Learned estimates of DFT results:

Ia-3 Tm2O3 (110)/Fm-3m LiI (110) junction by ML-r2SCAN+rVV10 with HSE06 band edges (remark: 4f levels left out) => conduction band discontinuity ΔEc (positive if higher in the film) -0.63 eV
Pnnm PtO2(100) on P3221 SiO2(10-10) by ML-r2SCAN+rVV10 with HSE06 band edges => conduction band discontinuity ΔEc (positive if higher in the film) -3.90 eV